Machine-learning estimates, not calculations

Within ML-HSE06, a substitutional fluorine impurity at the nitrogen site complexed with interstitial nitrogen in wurtzite gallium(III) nitride (P6<sub>3</sub>mc) is found to have an E<sub>b</sub> for p-type limit, E<sub>F</sub> = E<sub>v</sub> (energy cost of separating the pair) of -1.6 eV.

A substitutional rhenium impurity at the gallium site complexed with a substitutional zinc impurity at the gallium site in monoclinic gallium(III) oxide was studied in estimated HSE06, where its E<sub>b</sub> for Fermi level at the host's own trapped hole's level (energy cost of separating the pair) equals 0.38 eV.

Within ML-HSE06, Cl on C's site next to Sc on C's site in 4H-SiC (P63mc) is found to have an E<sub>b</sub> for Cl<sub>C</sub><sup>•</sup> + Sc<sub>C</sub>′ → (Cl<sub>C</sub>-Sc<sub>C</sub>)<sup>×</sup> (energy cost of separating the pair) of 0.98 eV.

Within ML-estimated HSE06, K on Ge's site next to interstitial Cu in diamond-cubic Ge (Fd-3m) is found to have an E<sub>b</sub> for K<sub>Ge</sub>′′′ + Cu<sub>i</sub><sup>•</sup> → (K<sub>Ge</sub>-Cu<sub>i</sub>)′′ (energy cost of separating the pair) of 0.98 eV.

Within ML-estimated HSE06, a substitutional carbon impurity at the oxygen site complexed with a substitutional rhenium impurity at the hafnium site in monoclinic hafnia (P2<sub>1</sub>/c) is found to have an E<sub>b</sub> for neutral defects (energy cost of separating the pair) of 3.14 eV.

Be on Si's site next to interstitial vanadium (V, which isn't a vacancy) in diamond cubic Si (Fd-3m) was studied in ML-estimated HSE06, where its E<sub>b</sub> for Be<sub>Si</sub>′′ + vanadium<sub>i</sub><sup>••</sup> → (Be<sub>Si</sub>-vanadium<sub>i</sub>)<sup>×</sup> (energy cost of separating the pair) equals 2.03 eV.

A substitutional iron impurity at the aluminum site complexed with interstitial oxygen in alpha-aluminum oxide (R-3c) was studied in estimated HSE06, where its E<sub>b</sub> for n-type limit, E<sub>F</sub> = E<sub>c</sub> (energy cost of separating the pair) equals -0.55 eV.

Within estimated HSE06, a substitutional nitrogen impurity at the oxygen site complexed with a substitutional yttrium impurity at the silicon site in alpha-quartz silicon dioxide is found to have an E<sub>b</sub> for neutral defects (energy cost of separating the pair) of 1.69 eV.